Surrogate-model predictions (not simulated directly).

ML-r2SCAN+rVV10 shifted to the HSE06 gap run on Zn2InNbN4 [Pm] finished: optical birefringence at 589 nm = 0.156
ML-r2SCAN shifted to the HSE06 gap run on monoclinic Cs2F4O2U [C2/m] finished: optical birefringence at 589 nm = 0.140
ML-r2SCAN+rVV10 shifted to the HSE06 gap run on triclinic F14Mo4O10Xe3 [P-1] finished: optical birefringence at 589 nm = 0.34
ML-r2SCAN shifted to the HSE06 gap run on triclinic Al2Cl5Si [P-1] finished: optical birefringence at 589 nm = 0.134
ML-r2SCAN+U+rVV10 shifted to the HSE06 gap run on NaPr2Cl6 [P42/m] finished: optical birefringence at 589 nm = 0.51
ML-r2SCAN shifted to the HSE06 gap run on Y3Mo4O16F [P-1] finished: optical birefringence at 589 nm = 0.082
ML-r2SCAN+U shifted to the HSE06 gap run on triclinic Ba6Cr4MgNp2O18 [P-1] finished: optical birefringence at 589 nm = 0.094
ML-r2SCAN+rVV10 shifted to the HSE06 gap run on monoclinic NaRbZnTe2 (sodium rubidium zinc telluride) [C2/m] finished: optical birefringence at 589 nm = 0.140
ML-r2SCAN+U shifted to the HSE06 gap run on monoclinic MoTiF6 (molybdenum titanium fluoride) [C2/m] finished: optical birefringence at 589 nm = 0.040
ML-r2SCAN+U shifted to the HSE06 gap run on monoclinic Co2La4Li2Mn5O20Zn [P21/c] finished: optical birefringence at 589 nm = 0.162
ML-r2SCAN+rVV10 shifted to the HSE06 gap run on trigonal HgZn4Se5 (mercury zinc selenide) [P3m1] finished: optical birefringence at 589 nm = 0.115
ML-r2SCAN shifted to the HSE06 gap run on tetragonal As4BeCaSi2 [I-4] finished: optical birefringence at 589 nm = 0.236
ML-r2SCAN+U shifted to the HSE06 gap run on monoclinic FFeNaO4Se [C2/c] finished: optical birefringence at 589 nm = 0.035
ML-r2SCAN+rVV10 shifted to the HSE06 gap run on monoclinic YInBeS4 (yttrium indium beryllium sulfide) [P21] finished: optical birefringence at 589 nm = 0.089
ML-r2SCAN shifted to the HSE06 gap run on SrCa3(CO3)4 [R32] finished: optical birefringence at 589 nm = 0.151
ML-r2SCAN+rVV10 shifted to the HSE06 gap run on triclinic C9H6O2 [P-1] finished: optical birefringence at 589 nm = 0.68